Estimates for ideal, clean interfaces

- TaON(100)/BaSiF$_{6}$(10-10) interface: ML-r2SCAN+rVV10 ideal work of separation (W$_{sep}$) 0.8 J/m^2
- CaZnF$_{4}$(101)/Ba$_{2}$TiSi$_{2}$O$_{8}$(110) interface: ML-r2SCAN+rVV10 ideal work of separation (W$_{sep}$) 1.6 J/m^2
- TlBr(100)/BaMgF$_{4}$(010) interface: ML-r2SCAN+rVV10 ideal work of separation (W$_{sep}$) 0.3 J/m^2
- CuAu(110)/LaPd$_{3}$(111) interface: ML-r2SCAN+rVV10 ideal work of separation (W$_{sep}$) 2.7 J/m^2
- Pr(0001)/Si$_{2}$N$_{2}$O(100) interface: ML-r2SCAN+rVV10 (remark: this method failed a lab check: work of separation) ideal work of separation (W$_{sep}$) 3.2 J/m^2
- RhSi(100)/ZrNi$_{3}$(10-11) interface: ML-r2SCAN+rVV10 ideal work of separation (W$_{sep}$) 3.8 J/m^2
- Pt(111) on a TiAl-terminated Ti$_{3}$AlC(001) substrate: ML-r2SCAN+rVV10 (remark: this method has passed no lab check, and failed one on pairs that react) separation work 5.1 J/m^2
- R-3m RbLuO2(0001) on P-4m2 AlInAs2(100) [zincblende (110)]: ML-r2SCAN+rVV10 ideal work of separation (W$_{sep}$) 0.4 J/m^2
- V$_{2}$C(110)/IrO$_{2}$(100) interface: ML-r2SCAN+rVV10 ideal work of separation (W$_{sep}$) 6 J/m^2
- ZnAl$_{2}$Se$_{4}$(100)/Na$_{3}$AgO$_{2}$(001) interface: ML-r2SCAN+rVV10 ideal work of separation (W$_{sep}$) 0.4 J/m^2
- LaCuO$_{3}$(11-20)/Ca$_{2}$AsI(10-14) interface: ML-r2SCAN+rVV10 (remark: this method failed a lab check: work of separation) ideal work of separation (W$_{sep}$) 1.7 J/m^2
- cubic TaN(100)/IrGe$_{4}$(0001) interface: ML-r2SCAN+rVV10 ideal work of separation (W$_{sep}$) 2.1 J/m^2